These notes report only estimates from a machine-learned model of what the named methods would give, not calculations or measurements. Some random noise has been added.

Checked the surrogate r²SCAN+rVV10 relaxed work of separation (impurity left on the energetically preferred surface) for Bi(0001) on VC(001) with an amount of S equivalent to 1.83 ML where the two meet (remark: this method has passed no lab check, and failed one on pairs that react) and got 0.4 J m⁻².
If you need the impurity-modified work of separation for an overlayer of Rh(111) on corundum-structured In2O3(0001) with Si at a coverage of 0.85 ML at the buried interface (remark: not checked against measurements), surrogate DFT-r2SCAN gives 1.5 J m⁻².
For the film-substrate work of separation (including relaxation, with the impurity remaining on the surface where it is more stable) for NiAl(110) deposited over F at 11.3 atoms per nm² on WB(112) (remark: this method has passed no lab check, and failed one on pairs that react), the surrogate r²SCAN+rVV10 value is 1.2 J m⁻².
With exchange and correlation described by surrogate r²SCAN+rVV10, the relaxed work of separation (impurity left on the energetically preferred surface) for Ag(001)/RuB2(110) with C impurities at 3.8e14 cm⁻² between film and substrate (remark: this method has passed no lab check, and failed one on pairs that react) is 2.0 J m⁻².
Checked the surrogate DFT-r2SCAN relaxed separation work for an overlayer of Sn(100) on YF3(001) with F at 0.62 monolayer coverage at the buried interface (remark: not checked against measurements) and got about 0.9 J m⁻².
Applied to Pd(111) on SrSnO3(001) with an amount of N equivalent to 2/3 ML where the two meet (remark: not checked against measurements), surrogate DFT-r2SCAN gives the impurity-modified work of separation as 0.1 J m⁻².
With the surrogate DFT-r2SCAN functional, the separation energy per unit area (after relaxation, impurity kept on the side that minimizes the energy) for the Ta(110)/baddeleyite-structured HfO2(001) junction incorporating 10.1 atoms of F per square nanometre (remark: not checked against measurements) works out to about 1.00 J m⁻².
The surrogate r²SCAN+rVV10 functional places the relaxed separation work (lower of the values for leaving the impurity on the film or on the substrate) for the Cu(111)/baddeleyite-structured HfO2(111) stack with an amount of Cl equivalent to 0.22 ML between the layers (remark: this method failed a lab check: a work of adhesion's change between two substrates) at 0.6 J m⁻².
Method: surrogate DFT-r2SCAN; property: relaxed separation work (lower of the values for leaving the impurity on the film or on the substrate); structure: Sn(100) on YF3(001) with H at a dose of 1.0e15 cm^-2 trapped beneath the film (remark: not checked against measurements); value: 0.0 J m⁻².
The entry for Pt(111) bonded to B-terminated ReB2(0001) with H at a coverage of 0.71 ML in between (remark: not checked against measurements) records the surrogate DFT-r2SCAN work of separation (relaxed, with the impurity staying on whichever surface gives the lower energy) as 2.0 J m⁻².
Going by surrogate DFT-r2SCAN, the interfacial work of separation for W(110) on NbB(010) with 6.0e14 atoms/cm² of Cl where the two meet (remark: not checked against measurements) should be 0.21 J m⁻².
Modelling the Bi(0001)/Ti2N(111) stack with P at a coverage of 0.88 ML between the layers (remark: this method has passed no lab check, and failed one on pairs that react) with surrogate r²SCAN+rVV10, one finds that the relaxed separation energy per unit area is 0.3 J m⁻².
Entry for Mg(0001)/baddeleyite-structured HfO2(-111) with 9.2 atoms of Mn per square nanometre between film and substrate (remark: this method failed a lab check: a work of adhesion's change between two substrates): surrogate r²SCAN+rVV10 relaxed work of adhesion = 1.2 J m⁻².
